Estimated by a model fitted to DFT

Q: What does estimated HSE06 give for Sc on Hf's site next to Si on Hf's site in monoclinic HfO2 in P21/c (remark: shallow levels aren't counted)?
A: The transition level above valence band (-1/-2) is 4.89 eV.

Q: What does surrogate HSE06 give for substitutional tin on the carbon site complexed with substitutional magnesium on the silicon site (Sn$_{C}$–Mg$_{Si}$) in 4H-SiC in P6$_{3}$mc (remark: shallow levels aren't counted)?
A: The transition level above valence band (+1/0) is 0.66 eV.

Task: estimate the estimated HSE06 result for substitutional silicon on the oxygen site complexed with substitutional nitrogen on the oxygen site (Si$_{O}$–N$_{O}$) in theta-Al$_{2}$O$_{3}$ in C2/m (remark: shallow levels aren't counted).
Answer: transition level above valence band (+5/+3) 0.36 eV